Estimates from a network trained on simulations for known or invented materials:

ML-r2SCAN+U predicts that VCrLi$_4$O$_6$ in P1, No. 1 has a hole mass of 10.1 m_e.
ML-DFT (r2SCAN) gives Al$_6$Ni$_5$O$_{14}$ in P$\bar{1}$, No. 2 a hole mass of 7.6 m_e.
ML-DFT (r2SCAN) predicts that Mg$_2$Ag$_3$AsO$_6$ in P6$_3$/mcm, No. 193 has a hole mass of 1.61 m_e.
ML-r2SCAN+rVV10 predicts that RbLi(NH2)2 in Pnma has a hole mass of 2.89 m_e.
ML-DFT (r2SCAN) gives SrYAgTe3 in P21/m a hole mass of 0.56 m_e.
ML-DFT (r2SCAN) gives ordered Rb$_{0.25}$K$_{0.75}$O$_2$ in I4/mmm, No. 139 a hole mass of 6.2 m_e.
ML-HSE06 with spin-orbit coupling where it matters, averaged at 300 K, over all directions gives Li3Nb3Sb4O16 in Pc a mean hole mass in HSE06 of 3.7 mₑ.
ML-r2SCAN+rVV10 predicts that HfInLiBr$_6$ in P$\bar{3}$1c, No. 163 has a hole mass of 0.56 m_e.
ML-r2SCAN+rVV10 predicts that BaS$_2$F$_{10}$ in C2/c, No. 15 has a hole mass of 10.3 m_e.
ML-r2SCAN+rVV10 gives Sc$_2$GeTe$_4$ in P2/m, No. 10 a hole mass of 0.34 m_e.
ML-r2SCAN+rVV10 gives (N2H5)(N5) in P21/c a hole mass of 9.0 m_e.
ML-DFT (r2SCAN) predicts that Ba$_2$As$_3$ in P2/c, No. 13 has a hole mass of 1.25 m_e.
ML-r2SCAN+rVV10 predicts that Al$_7$RbO$_2$N$_6$ in I$\bar{4}$m2, No. 119 has a hole mass of 2.02 m_e.
ML-r2SCAN+rVV10 predicts that KFr$_3$F$_4$ in Cmmm, No. 65 has a hole mass of 1.80 m_e.
ML-r2SCAN+rVV10 gives GdK$_3$I$_6$ in P2$_1$/c, No. 14 a hole mass of 3.9 m_e.
ML-DFT (r2SCAN) gives NiSr$_2$F$_6$ in P2$_1$/c, No. 14 a hole mass of 43 m_e.